# Predictions of a model fitted to DFT for known or invented materials

Ca<sub>2</sub>Mg<sub>3</sub>Al<sub>9</sub>Ni<sub>5</sub>Ge (Ima2) was studied in ML-r²SCAN, where its room-temperature resistivity equals 21.6 μΩ cm.

Within ML-r2SCAN and r2SCAN+rVV10, In2S2Po (I41md) is found to have a static k value of 9.3.

Within ML-r2SCAN+rVV10, Ga<sub>2</sub>N (P-3m1) is found to have a predicted band gap E<sub>g</sub> of 0.00 eV.

PdCu3 on AlN(000-1) was studied in ML-r2SCAN with HSE06 band edges (remark: this method failed a lab check), where its Schottky barrier to the conduction band equals 3.76 eV.

CaBeSiO<sub>4</sub> (Pnma) (temperature: 300) was studied in ML-r²SCAN, where its average LTC at room temperature excluding isotope scattering, from r2SCAN Boltzmann transport calculations equals 11.5 W m⁻¹ K⁻¹.

Within ML-HSE06 + spin-orbit coupling, Cd0.8125Mg0.1875Se/In0.25Al0.4375Ga0.3125As0.25P0.3125Sb0.4375 on InP(001) (remark: this method failed a lab check) is found to have a conduction band offset E<sub>c</sub>(In<sub>0.25</sub>Al<sub>0.4375</sub>Ga<sub>0.3125</sub>As<sub>0.25</sub>P<sub>0.3125</sub>Sb<sub>0.4375</sub>) − E<sub>c</sub>(Cd<sub>0.8125</sub>Mg<sub>0.1875</sub>Se) of 0.82 eV.

Sc<sub>6</sub>Hg<sub>3</sub>Ge<sub>2</sub>Ru<sub>3</sub>Rh<sub>8</sub> (P4/mmm) was studied in ML-r²SCAN, where its heat of formation equals -0.73 eV/atom.

A S atom occupying a F lattice site in Rb<sub>2</sub>PdF<sub>6</sub> (Fm-3m) was studied in ML-HSE (remark: further charges may be stable), where its acceptor level (0/-) above E<sub>v</sub> equals 4.45 eV.